Surrogate-model predictions

With estimated r2SCAN+rVV10, we obtain for C2/m CuAl(001) on Fddd RuAl2(001) (remark: this method failed a lab check: work of separation) a work of separation per unit area of 2.8 J/m^2. Calculations on PbTi₃O₇(001) grown on RbLaS₂(0001) with estimated r2SCAN+rVV10 yield a work of separation per unit area of 0.4 J/m^2. Calculations on ScAl₃(111) grown on NbPd₃(112) with estimated r2SCAN+rVV10 yield a work of separation per unit area of 4 J/m^2. With estimated r2SCAN+rVV10, we obtain for Ti₃B₄(001) grown on LuNbO₄(110) (remark: this method failed a lab check: work of separation) a work of separation per unit area of 1.4 J/m^2. Calculations on NiAl(110) grown on LaZn₅(10-10) with estimated r2SCAN+rVV10 yield a work of separation per unit area of 2.3 J/m^2. Calculations on ZrSi₂(021) grown on InPO₄(001) with estimated r2SCAN+rVV10 (remark: this method failed a lab check: work of separation) yield a work of separation per unit area of 1.7 J/m^2. With estimated r2SCAN+rVV10, we obtain for W₂B(101) grown on La₂Zr₂O₇(110) (remark: this method failed a lab check: work of separation) a work of separation per unit area of 1.5 J/m^2. With estimated r2SCAN+rVV10, we obtain for Cs(111) grown on PtSn₂(111) a work of separation per unit area of 1 J/m^2. Calculations on P63/mmc Sr(10-10) on Pm-3m VRh3(100) with estimated r2SCAN+rVV10 yield a work of separation per unit area of 2.5 J/m^2. Calculations on Rb₂HgO₂(101) grown on ZnSb(001) with estimated r2SCAN+rVV10 yield a work of separation per unit area of 0.3 J/m^2. Calculations on P63/mmc Tc(0001) on Pm-3n Mo3Ge(100) with estimated r2SCAN+rVV10 yield a work of separation per unit area of 4.4 J/m^2. With estimated r2SCAN+rVV10, we obtain for the AgMg(110)/Zr-terminated ZrB₂(0001) interface (remark: this method has passed no lab check, and failed one on pairs that react) an interface separation energy of 2.7 J/m^2. Calculations on Pt₂B(10-10) grown on TaO₂(110) with estimated r2SCAN+rVV10 yield a work of separation per unit area of 2.1 J/m^2. With estimated r2SCAN+rVV10, we obtain for Pt3Sn(111) on TiSi2(001) (C54 structure) (remark: this method has passed no lab check, and failed one on pairs that react) an interface separation energy of 3.7 J/m^2. Calculations on ZrTe(10-10) grown on BaO(100) with estimated r2SCAN+rVV10 (remark: this method failed a lab check: work of separation) yield a work of separation per unit area of 0.4 J/m^2. Calculations on MgAg(100) grown on In₂Si₂O₇(010) with estimated r2SCAN+rVV10 (remark: this method failed a lab check: work of separation) yield a work of separation per unit area of 2.5 J/m^2. With estimated r2SCAN+rVV10, we obtain for the Li(110)/Ti-terminated Ti₂SnC(0001) interface (remark: this method has passed no lab check, and failed one on pairs that react) an interface separation energy of 2 J/m^2. With estimated r2SCAN+rVV10, we obtain for Fd-3m YIr2(110) on Fm-3m Cu(100) a work of separation per unit area of 3.7 J/m^2. Calculations on the Ta(110)/TaB(111) interface with estimated r2SCAN+rVV10 (remark: this method has passed no lab check, and failed one on pairs that react) yield an interface separation energy of 5.2 J/m^2. With estimated r2SCAN+rVV10, we obtain for Ni(111) grown on Ti₃AlC₂(0001) a work of separation per unit area of 5.3 J/m^2. Calculations on the RuAl(110)/Ti₂N(101) interface with estimated r2SCAN+rVV10 (remark: this method has passed no lab check, and failed one on pairs that react) yield an interface separation energy of 3.6 J/m^2. With estimated r2SCAN+rVV10, we obtain for Hf₃Al₃C₅(0001) grown on Na₂HgO₂(001) (remark: this method failed a lab check: work of separation) a work of separation per unit area of 2.8 J/m^2. With estimated r2SCAN+rVV10, we obtain for Sn(110) grown on MoB₂(10-14) a work of separation per unit area of 2 J/m^2. With estimated r2SCAN+rVV10, we obtain for RuO₂(100) grown on V₃B₄(110) a work of separation per unit area of 3.6 J/m^2.